Estimated by a model fitted to DFT

| Crystal | Theory | Remark | Work of separation per unit area [J m⁻²] |
|---|---|---|---|
| Cmcm Y3Ge4(001) on P-6m2 InSe(0001) | surrogate r2SCAN+rVV10 | this method failed a lab check: work of separation | 0.7 |
| Ti₂GaN(0001) on MgTiO₃(0001) | surrogate r2SCAN+rVV10 | this method failed a lab check: work of separation | 3 |
| Lu(0001) on ScRh₃(100) | surrogate r2SCAN+rVV10 | - | 5.2 |
| PbTe(100) on K₂S₃(010) | surrogate r2SCAN+rVV10 | - | 0.4 |
| Fm-3m Ir(111) on Pnma PtSi(011) | surrogate r2SCAN+rVV10 | - | 3.7 |
| Mo(100) on Ti₃AlC₂(0001) | surrogate r2SCAN+rVV10 | - | 4.3 |
| TaB₂(10-11) on NiB(010) | surrogate r2SCAN+rVV10 | - | 3.2 |
| GaP(100) on Cu₂HgGeS₄(001) | surrogate r2SCAN+rVV10 | - | 1.3 |
| Nb₃S₄(10-10) on TaC(100) | surrogate r2SCAN+rVV10 | - | 1.8 |
| YGa₂(0001) on BaCu₂Se₂(100) | surrogate r2SCAN+rVV10 | this method failed a lab check: work of separation | 2.7 |
| Pm-3m NbO(100) on Im-3m Na(111) | surrogate r2SCAN+rVV10 | - | 1.3 |
| Ho₂O₂Se(0001) on BiO₂(111) | surrogate r2SCAN+rVV10 | - | 1.8 |